CuPd (110) bonded to Sn-terminated Zr₂SnC (0001) (211 MAX type) by ML-r²SCAN+rVV10 (remark: this method failed a lab check) -> work of separation 3.2 J/m²